Calculated results with some random noise added

monoclinic HfO2 (space group P21/c), W on Hf's site next to interstitial H / approximate HSE06 hybrid DFT / association energy for neutral pair from neutral constituents (positive means attraction): 1.87 eV
ordered Hf$_{0.5}$Zr$_{0.5}$O$_2$ (space group Pc), Ga atom occupying a Hf lattice site complexed with a Si atom occupying a Hf lattice site, an ordered alloy / approximate HSE06 hybrid DFT (remark: the host may rearrange around Ga_Hf–Si_Hf(+1)) / association energy for $\mathrm{Ga_{Hf}}^{×}$ + $\mathrm{Si_{Hf}}^{•}$ → ($\mathrm{Ga_{Hf}}$-$\mathrm{Si_{Hf}}$)$^{•}$ (positive means attraction): 0.83 eV
diamond cubic silicon, substitutional Sb complexed with a Si interstitial / approximate HSE06 hybrid DFT / association energy for neutral pair from neutral constituents (positive means attraction): 0.32 eV
rutile germanium dioxide, As atom occupying a Ge lattice site complexed with a Si atom occupying a Ge lattice site / approximate HSE06 hybrid DFT / association energy for $\mathrm{As_{Ge}}^{•}$ + $\mathrm{Si_{Ge}}^{×}$ → ($\mathrm{As_{Ge}}$-$\mathrm{Si_{Ge}}$)$^{•}$ (positive means attraction): 0 eV
alpha-alumina (space group R$\bar{3}$c), Ga atom occupying an Al lattice site complexed with the Al vacancy / approximate HSE06 hybrid DFT (remark: Ga_Al–v_Al can rearrange into a lower defect; v_Al can rearrange into a lower defect) / association energy for Fermi energy at mid-gap (positive means attraction): 0.25 eV
wurtzite GaN (space group P63mc), Al on Ga's site next to Li on Ga's site / approximate HSE06 hybrid DFT / association energy for $\mathrm{Al_{Ga}}^{×}$ + $\mathrm{Li_{Ga}}$′ → ($\mathrm{Al_{Ga}}$-$\mathrm{Li_{Ga}}$)′ (positive means attraction): -0.09 eV
wurtzite aluminum nitride (space group P6$_3$mc), B atom occupying an Al lattice site complexed with a C atom occupying a N lattice site / approximate HSE06 hybrid DFT / association energy for $\mathrm{B_{Al}}^{×}$ + $\mathrm{C_{N}}$′ → ($\mathrm{B_{Al}}$-$\mathrm{C_{N}}$)′ (positive means attraction): 0.85 eV
monoclinic ZrO2 (space group P21/c), Ca on Zr's site next to Ca on Zr's site / approximate HSE06 hybrid DFT (remark: the host may rearrange around Ca_Zr–Ca_Zr(+1); a lower state of Ca_Zr–Ca_Zr(+1) may be missing; the host may rearrange around Ca_Zr(0)) / association energy for $\mathrm{Ca_{Zr}}^{×}$ + $\mathrm{Ca_{Zr}}^{×}$ + h⁺ → ($\mathrm{Ca_{Zr}}$-$\mathrm{Ca_{Zr}}$)$^{•}$ (positive means attraction): 0.7 eV
4H-silicon carbide (space group P6$_3$mc), P atom occupying a C lattice site complexed with a S atom occupying a C lattice site / approximate HSE06 hybrid DFT / association energy for $\mathrm{P_{C}}^{•}$ + $\mathrm{S_{C}}^{••}$ → ($\mathrm{P_{C}}$-$\mathrm{S_{C}}$)$^{•••}$ (positive means attraction): -1.23 eV
alpha-quartz silica, Hf atom occupying a Si lattice site complexed with a F interstitial / approximate HSE06 hybrid DFT (remark: the host may rearrange around Hf_Si–F_i(0); Hf_Si–F_i can rearrange into a lower defect; F_i can rearrange into a lower defect) / association energy for neutral pair from neutral constituents (positive means attraction): 1.48 eV
zinc blende Si$_{0.5}$Ge$_{0.5}$ (space group F$\bar{4}$3m), Sn atom occupying a Ge lattice site complexed with an O interstitial, an ordered alloy / approximate HSE06 hybrid DFT (remark: Sn_Ge–O_i(0) can rearrange into a lower defect; Sn_Ge(0) can rearrange into a lower defect) / association energy for neutral pair from neutral constituents (positive means attraction): -0.25 eV
wurtzite zinc oxide (space group P6$_3$mc), F atom occupying an O lattice site complexed with an In atom occupying a Zn lattice site / approximate HSE06 hybrid DFT / association energy for $\mathrm{F_{O}}^{•}$ + $\mathrm{In_{Zn}}^{•}$ + 2 e⁻ → ($\mathrm{F_{O}}$-$\mathrm{In_{Zn}}$)$^{×}$ (positive means attraction): -1.07 eV
beta-Ga2O3 (space group C2/m), Ti on Ga's site next to interstitial H / approximate HSE06 hybrid DFT / association energy for Fermi energy at the conduction band edge (positive means attraction): -0.17 eV
bixbyite yttrium oxide, Ge atom occupying an Y lattice site complexed with a Zr atom occupying an Y lattice site / approximate HSE06 hybrid DFT / association energy for Fermi level at the host's own trapped hole's level (positive means attraction): -0.33 eV
cubic scandium oxide, Al atom occupying a Sc lattice site complexed with the O vacancy / approximate HSE06 hybrid DFT / association energy for neutral pair from neutral constituents (positive means attraction): -0.42 eV
hafnon (hafnium silicate), F atom occupying an O lattice site complexed with the Si vacancy / approximate HSE06 hybrid DFT (remark: the host may rearrange around F_O–v_Si(0); F_O–v_Si can rearrange into a lower defect; v_Si(0) can rearrange into a lower defect; v_Si can rearrange into a lower defect) / association energy for neutral pair from neutral constituents (positive means attraction): 6.11 eV
diamond-cubic germanium, substitutional B complexed with a Li interstitial / approximate HSE06 hybrid DFT / association energy for neutral pair from neutral constituents (positive means attraction): 0.86 eV
carbon (space group Fd$\bar{3}$m), substitutional Be complexed with substitutional Be / approximate HSE06 hybrid DFT / association energy for $\mathrm{Be_{C}}^{×}$ + $\mathrm{Be_{C}}^{•}$ → ($\mathrm{Be_{C}}$-$\mathrm{Be_{C}}$)$^{•}$ (positive means attraction): 3.19 eV
anatase TiO2 (space group I41/amd), Al on Ti's site next to interstitial H / approximate HSE06 hybrid DFT / association energy for $\mathrm{Al_{Ti}}$′ + $\mathrm{H_{i}}^{•}$ → ($\mathrm{Al_{Ti}}$-$\mathrm{H_{i}}$)$^{×}$ (positive means attraction): -0.04 eV
sphalerite zinc telluride, Al atom occupying a Zn lattice site complexed with a P atom occupying a Te lattice site / approximate HSE06 hybrid DFT / association energy for neutral pair from neutral constituents (positive means attraction): 2.1 eV
beta-silicon nitride, B atom occupying a Si lattice site complexed with a P atom occupying a Si lattice site / approximate HSE06 hybrid DFT / association energy for $\mathrm{B_{Si}}^{×}$ + $\mathrm{P_{Si}}^{•}$ → ($\mathrm{B_{Si}}$-$\mathrm{P_{Si}}$)$^{•}$ (positive means attraction): 0.25 eV